formula  symmetry  theory  result
NiV  R-3m  ML-r2SCAN, quasi-harmonic to first order  mean linear thermal expansion coefficient at 300 K from r2SCAN 9.4 10⁻⁶/K
MnMo₃C₄  P6̄2m  ML-r2SCAN, quasi-harmonic to first order  mean linear thermal expansion coefficient at 300 K from r2SCAN 5.5 10⁻⁶/K
Zr₂Se  P6₃/mmc  ML-r2SCAN, quasi-harmonic to first order  mean linear thermal expansion coefficient at 300 K from r2SCAN 7.8 10⁻⁶/K
Ba₁₁Sc₂Sb₄As₆  Pnnn  ML-r2SCAN+rVV10, quasi-harmonic to first order  mean linear thermal expansion coefficient at 300 K from r2SCAN 13.8 10⁻⁶/K
MgHf(BO₃)₂  R3̄  ML-r2SCAN, quasi-harmonic to first order  mean linear thermal expansion coefficient at 300 K from r2SCAN 6.2 10⁻⁶/K
LuAuO₂  R3̄m  ML-r2SCAN, quasi-harmonic to first order  mean linear thermal expansion coefficient at 300 K from r2SCAN 2.7 10⁻⁶/K
LiW₃  P6₃/mmc  ML-r2SCAN, quasi-harmonic to first order  mean linear thermal expansion coefficient at 300 K from r2SCAN 6.2 10⁻⁶/K
SB  Cmcm  ML-r2SCAN  direction-averaged coefficient of linear thermal expansion (CLTE) at 300 K 8.3 10⁻⁶/K
Y₂Ni₂Ga  Immm  ML-r2SCAN, quasi-harmonic to first order  mean linear thermal expansion coefficient at 300 K from r2SCAN 12.4 10⁻⁶/K
As2N  P42/mnm  ML-r2SCAN  direction-averaged coefficient of linear thermal expansion (CLTE) at 300 K 12.8 10⁻⁶/K
Cu₉Ir₂Pd₂Pt  Cmcm  ML-r2SCAN, quasi-harmonic to first order  mean linear thermal expansion coefficient at 300 K from r2SCAN 11.8 10⁻⁶/K
Ag₂CdGeTe₄  I4̄2m  ML-r2SCAN+rVV10, quasi-harmonic to first order  mean linear thermal expansion coefficient at 300 K from r2SCAN 5.9 10⁻⁶/K